Surrogate-model predictions (not first-principles results):

an InxAl1−xP (x = 0.8125)/InxAl1−xAs (x = 0.1875) heterostructure on InP(110) was studied in ML-HSE06 with spin–orbit coupling (remark: this method failed a lab check), where its electron barrier from the first layer into the second equals 0.35 eV.
A neutral vacancy on the W sublattice in VW8In (#160) (W-rich conditions) was studied in ML-r2SCAN, where its formation energy equals 2.64 eV.
P-4m2 InGaP2(100) [zincblende (110)] on F-43m ZnSe(110) was studied in ML-r2SCAN+rVV10 with HSE06 band edges, where its valence offset (film less substrate) equals 0.57 eV.
BaTa2O6 (barium metatantalate) (#55) was studied in ML-r2SCANh, where its static dielectric constant equals 46.3.
Cs2Si2Bi4Te9Se (P3m1) was studied in ML-r2SCAN and r2SCAN+rVV10, where its electronic permittivity equals 10.9.
La2NiTiO6 (#14) was studied in ML-r2SCAN+U and HSE06, where its electronic permittivity equals 4.89.
Within ML-r2SCAN, a Fe3GaB2(11-22) slab (#191) is found to have a surface energy of 2.05 J/m2.
Within ML-r2SCAN, a Rb5Sc6V3F29(100) slab (#2) is found to have an ionization potential of 2.67 eV.
Within ML-r2SCAN with HSE06 band edges, 6H-SiC(0001) covered by Cr3Si (remark: this method failed a lab check) is found to have an electron barrier of 1.01 eV.
LiPr2SbO6 (#14) was studied in ML-r2SCAN, where its electronic permittivity by r2SCAN equals 4.00.
Within ML-r2SCAN+rVV10 with HSE06 band edges, cubic Ar(100) on top of orthorhombic Pb2OClF(010) is found to have a valence offset (film less substrate) of -3.98 eV.
a Zr3Ru(100) slab (#223) was studied in ML-r2SCAN, where its work function equals 3.46 eV.
an a-Nb0.7Si0.3O1.43N0.61/4H-SiC stack was studied in ML-r2SCAN with hybrid band edges (remark: a learned potential made the glass; this method failed a lab check), where its electron barrier equals -0.32 eV.
an In2WN2(001) slab (#25) was studied in ML-r2SCAN+rVV10, where its work function equals 3.78 eV.
Al0.3125Ga0.6875As/In0.1875Al0.6875Ga0.125Sb on GaAs0.125Sb0.875(001) was studied in ML-HSE06 with spin–orbit coupling (remark: this method failed a lab check), where its electron barrier from the first layer into the second equals 0.82 eV.
Within ML-HSE06 with spin–orbit coupling, In0.0625Al0.9375P/GaAs on In0.1875Ga0.8125As(001) (remark: this method failed a lab check) is found to have a hole barrier from the first layer into the second of -0.83 eV.